{"formula": "CuS2(100) on top of Rb2CaH4(001)", "xc": "ML-r²SCAN+rVV10", "remark": "this method failed a lab check", "work of separation per unit area [J/m²]": 0.30}
{"formula": "HfB12(111) on top of ZnGa2O4(110)", "xc": "ML-r²SCAN+rVV10", "remark": "this method failed a lab check", "work of separation per unit area [J/m²]": 2.45}
{"formula": "SiC(110) [F-43m] on top of SrBiO3(10-1)", "xc": "ML-r²SCAN+rVV10", "remark": "this method failed a lab check", "work of separation per unit area [J/m²]": 3.23}
{"formula": "Al(110) on top of NbB2(10-11)", "xc": "ML-r²SCAN+rVV10", "remark": "this method failed a lab check", "work of separation per unit area [J/m²]": 2.30}
{"formula": "Im-3m W(110) on P63/mmc MoSe2(0001), fit 2", "xc": "ML-r²SCAN+rVV10", "remark": "this method failed a lab check", "work of separation per unit area [J/m²]": 1.39}
{"formula": "β-W(100) on top of GeSe(100)", "xc": "ML-r²SCAN+rVV10", "remark": "this method failed a lab check", "work of separation per unit area [J/m²]": 2.60}
{"formula": "PbS(100) on top of Dy2O3(110)", "xc": "ML-r²SCAN+rVV10", "remark": "this method failed a lab check", "work of separation per unit area [J/m²]": 0.83}
{"formula": "P6/mmm CoSn(10-10) on I4/mcm TlInSe2(100)", "xc": "ML-r²SCAN+rVV10", "remark": "this method failed a lab check", "work of separation per unit area [J/m²]": 1.16}